Machine-learning estimates, not calculations

Formula  Method  Remark  Work of separation [J/m²]
TiAlN2 (001) [rock salt (100)]/ErAs (100) interface  ML-r2SCAN+rVV10  -  1.84
Im-3m Fe(110) on Pnma BiCuS2(001)  ML-r2SCAN+rVV10  this method failed a lab check: work of separation  2.21
Pt2Ge3 (100)/V3B4 (112) interface  ML-r2SCAN+rVV10  -  3.07
Ti2AlN (0001)/cubic ZnS (100) interface  ML-r2SCAN+rVV10  this method failed a lab check: work of separation  2.95
Y (0001) on Zr-terminated Zr2SnC (0001) (211 MAX structure)  ML-r2SCAN+rVV10  this method has passed no lab check, and failed one on pairs that react  2.67
Sn (100) on MoC (10−11) (tungsten carbide structure)  ML-r2SCAN+rVV10  this method has passed no lab check, and failed one on pairs that react  2.47
Sn (110)/SnF4 (001) interface  ML-r2SCAN+rVV10  this method failed a lab check: work of separation  0.47
P21/m Ir4Si5(001) on P63/m Ba4Ta2O9(0001)  ML-r2SCAN+rVV10  this method failed a lab check: work of separation  1.07
VH2 (111)/CuSe2 (010) interface  ML-r2SCAN+rVV10  -  0.99
YPt3 (111)/BaCu2O2 (100) interface  ML-r2SCAN+rVV10  this method failed a lab check: work of separation  1.75
Fm-3m Th(100) on Fm-3m Au(100)  ML-r2SCAN+rVV10  -  3.54
I4/mcm CoSn2(101) on I-42d CuAlSe2(101)  ML-r2SCAN+rVV10  this method failed a lab check: work of separation  0.68
Fm-3m Co2MnGe(111) on P63/mmc Zr3Al3C5(0001)  ML-r2SCAN+rVV10  -  3.82
Sb2Te (0001)/Er2O2Se (0001) interface  ML-r2SCAN+rVV10  this method failed a lab check: work of separation  0.32
Ag5SbS4 (010)/SiO2 (100) (P43212) interface  ML-r2SCAN+rVV10  -  1.97
Hf2Ge (211)/PbS (111) interface  ML-r2SCAN+rVV10  this method failed a lab check: work of separation  1.54
Lu (0001)/InS (010) interface  ML-r2SCAN+rVV10  this method failed a lab check: work of separation  3.17
C2/m CoGe(100) on I41/amd Sn(100)  ML-r2SCAN+rVV10  -  1.88
Po (100)/La2Sn2O7 (100) interface  ML-r2SCAN+rVV10  this method failed a lab check: work of separation  0.47
Ca2SnO4 (010)/InF3 (01-12) interface  ML-r2SCAN+rVV10  -  1.67
AgCuS (001)/CaF2 (111) interface  ML-r2SCAN+rVV10  -  0.42
NbBO4 (110)/PbSe (110) interface  ML-r2SCAN+rVV10  -  0.36
Pt2Si (100)/Sb2Se3 (100) interface  ML-r2SCAN+rVV10  this method failed a lab check: work of separation  0.96
ScRh3 (100)/ErMg (110) interface  ML-r2SCAN+rVV10  -  4.24
NiSi (001)/Cu3Al (001) interface  ML-r2SCAN+rVV10  -  2.88
AlN (10-10)/RbHoO2 (0001) interface  ML-r2SCAN+rVV10  -  0.43
TiO (20-1)/Ti4O5 (101) interface  ML-r2SCAN+rVV10  -  2.16
Ir (111)/YPd3 (111) interface  ML-r2SCAN+rVV10  -  3.86
P42/mnm CrO2(110) on Pbcn Mo2C(010)  ML-r2SCAN+rVV10  -  2.98
Ba2ZnBi2 (010)/Zr3GeO8 (001) interface  ML-r2SCAN+rVV10  -  0.81
P6/mmm YSi2(11-20) on R-3m Tl2O(0001)  ML-r2SCAN+rVV10  this method failed a lab check: work of separation  0.52
Cu3Sn (100)/Hf3Ge2 (100) interface  ML-r2SCAN+rVV10  -  2.83